| crystal | theory | remark | static relative permittivity |
|---|---|---|---|
| 59.3MgO·30.8TiO2·9.9B2O3 glass | ML-r²SCAN | a learned potential made the glass | 13 |
| a-HfBON (23.9 at.% Hf, 12.3 at.% B, 58.7 at.% O and 5.1 at.% N) | ML-r²SCAN | a learned potential made the glass | 14 |
| amorphous Ga72Ta22Sr6 oxide | ML-r²SCAN | a learned potential made the glass | 13 |
| Si12As16Se72 glass | ML-r²SCAN | a learned potential made the glass | 8 |
| amorphous Hf43Ti31Nb15Si11 oxide | ML-r²SCAN | a learned potential made the glass | 19 |
| 26.9Y2O3·22.4Al2O3·43.3ZrO2·7.5ZnO glass | ML-r²SCAN | a learned potential made the glass | 17 |
| W0.5Si0.29Sc0.21O0.958N0.958 glass | ML-r²SCAN | a learned potential made the glass | 15 |
| amorphous Mo86Si14 oxide | ML-r²SCAN | a learned potential made the glass | 11 |
| amorphous Ti89Bi11 oxide | ML-r²SCAN | a learned potential made the glass | 33 |
| amorphous In47Si26Ga19Zn8 oxide | ML-r²SCAN | a learned potential made the glass | 11 |
| Mo45Ge21H34 glass (ρ = 1.795 g/cm³) | ML-r²SCAN | a learned potential made the glass | 15 |
| 76.5SnO2·9.3In2O3·14.2HfO2 glass | ML-r²SCAN | a learned potential made the glass | 15 |
| Ge83As17 glass | ML-r²SCAN | a learned potential made the glass | 23 |
| 48.5ZrO2·21.2Nb2O5·30.3GeO2 glass | ML-r²SCAN | a learned potential made the glass | 17 |
| amorphous Si38Al23Ta20Zr19 oxide | ML-r²SCAN | a learned potential made the glass | 9 |
| 54.7CaO·11.7Al2O3·16.8GeO2·16.8SiO2 glass | ML-r²SCAN | a learned potential made the glass | 10 |